Surrogate-model predictions

Formula	Symmetry	Case	Functional	Remark	Result
3C-SiC	F-43m	Se on Si's site next to interstitial Co	ML-estimated DFT-HSE06	shallow levels aren't counted	transition level below conduction band (+1/0) 0.21 eV
tetragonal SrTiO3	No. 140	complex formed by a Sr-on-Ti antisite and the Cl interstitial (Sr_Ti–Cl_i)	ML-estimated DFT-HSE06	shallow levels aren't counted	transition level below conduction band (-1/-2) 1.65 eV
β-Ga2O3	-	complex formed by P at the O position and a vacant Ga site (PO–VGa)	surrogate DFT-HSE06	shallow levels aren't counted	transition level below conduction band (0/-2) 0.97 eV
c-In2O3	-	complex formed by As at the O position and La at the In position (AsO–LaIn)	surrogate DFT-HSE06	shallow levels aren't counted	transition level below conduction band (+3/+1) 0.9 eV